crystal	symmetry	system	functional	remark	result
Ta0.52Al0.4Bi0.08O2.02 glass	-	-	ML-r²SCAN+rVV10	a learned potential made the glass	ρ 6.43 g/cm3
Sn0.56Zn0.32In0.12O1.62 glass	-	-	ML-r²SCAN+rVV10	a learned potential made the glass	ρ 6.42 g/cm3
InGaP2(110) contacted by Zr3In	-	-	ML-r²SCAN with HSE06 band edges	this method failed a lab check	barrier height Φ_Bn 0.75 eV
S25Se58Si17 glass	-	-	ML-r²SCAN+D3	a learned potential made the glass	form. energy -0.20 eV per atom
Ga19Se81 glass	-	-	an ML model of a learned potential	-	ρ 4.33 g/cm3
I41/amd Mg2NF(001) on F-43m GaP(111)A, fit 3	-	-	ML-r²SCAN+rVV10	this method failed a lab check	work of interfacial separation 1.23 J m-2
Cu3In2Sn	P6/mmm	-	ML-DFT-r2SCAN	-	compression modulus 85 GPa
PdSn3 on c-BN(001)	-	-	ML-DFT-r2SCAN	-	interfacial energy 4.64 J m-2
NaSi2P3	Cc	(001) surface	ML-DFT-r2SCAN	-	ionisation energy 4.33 eV
K5RbCdP2S10	P-3	-	ML-DFT-HSE06	-	predicted energy gap 3.25 eV
LaNbO4(110) [C2/c]/CuInS2(101) [I-42d]	-	-	ML-r²SCAN+rVV10 with HSE06 band edges	-	valence band lineup (film measured from the substrate) -1.87 eV
rhombohedral TiFe3C4	No. 166	-	ML-DFT-r2SCAN	-	shear modulus 149 GPa
tetragonal Zr3Ni5Ir2Pd3Rh8Au3	No. 99	-	ML-DFT-r2SCAN	-	heat of formation -0.32 eV per atom
tetragonal V3FeNi4B10	No. 123	-	ML-r²SCAN, quasi-harmonic to first order	-	α_V/3 at 300 K (r2SCAN) 7.3 ppm/K
Ge8In21Te71 glass	-	-	ML-r²SCAN+rVV10	a learned potential made the glass	elastic modulus (E) 23.1 GPa
a-HfSiO4 covered by largely disordered AgZr	-	-	ML-DFT-r2SCAN	a learned potential made the glass; this method failed a lab check	effective work function of the metal on the dielectric 3.88 eV
NaSbO3/Ba0.5Ca0.5Sn0.75Ti0.25O3 interface (substrate: Ba0.5Pb0.5GeO3(001))	-	-	an ML model of a dielectric-dependent hybrid+SOC	this method failed a lab check	conduction band lineup (second layer measured from the first layer) 2.00 eV
a-HfO2 covered by crystalline Zr3HfN4, with 4.5 O/nm² at the interface	-	-	ML-DFT-r2SCAN	a learned potential made the glass; this method failed a lab check	effective work function of the metal on the dielectric 4.05 eV
GaAs1−xPx (x = 0.625)/InxGa1−xP (x = 0.75) interface (substrate: Al0.8125Ga0.1875As(001))	-	-	ML-HSE06+SOC	this method failed a lab check	valence band lineup (first layer measured from the second layer) 0.21 eV
(101)-oriented triclinic Ga2AlAsS3 surface	No. 1	-	ML-DFT-r2SCAN	-	specific surface energy 0.64 J m-2
Si0.65B0.24Na0.06Al0.05O1.765 glass	-	-	ML-r²SCAN+rVV10	a learned potential made the glass	ρ 2.16 g/cm3
1L-MoS2–a-Si0.7Mg0.3O1.7 interface	-	-	ML-r²SCAN with hybrid band edges	a learned potential made the glass; this method failed a lab check	conduction-edge offset (barrier for electrons) 2.90 eV
Sn(100) [I4_1/amd]/RbAu(110) [Pm-3m] stack	-	-	ML-r²SCAN+rVV10	this method failed a lab check	work of interfacial separation 0.73 J m-2
trigonal Rb5Ag42	No. 147	-	ML-DFT-r2SCAN	-	electron-phonon resistivity at 300 K 10.4 uOhm cm
monoclinic CsCeBeSe4	No. 11	-	ML-r²SCAN+rVV10	-	compression modulus 30.4 GPa
Sr4AlInO8	Cmmm	(101) surface, from the bulk band edges	ML-DFT-HSE06	-	ionisation energy 5.07 eV
AlN(10-10) contacted by ZrZn	-	-	ML-r²SCAN with HSE06 band edges	this method failed a lab check	barrier height Φ_Bn 2.45 eV
monolayer MoTe2 on ZrSiSe	-	-	ML-r²SCAN+rVV10	-	unrelaxed work of separation W_sep 0.31 J m-2
NaLiGe	P213	-	ML-DFT-r2SCAN	-	heat of formation -0.20 eV per atom
Al(111)/orthorhombic perovskite-structured CaZrO3(001) interface	-	-	ML-r²SCAN+rVV10 with HSE06 band edges	-	barrier height Φ_Bn 1.17 eV
(021)-oriented orthorhombic LaRhCu surface	No. 63	-	ML-DFT-PBEsol	-	electron work function 2.79 eV
(0001)-oriented trigonal BaPdSbO6 surface	No. 149	-	ML-DFT-r2SCAN	-	specific surface energy 0.77 J m-2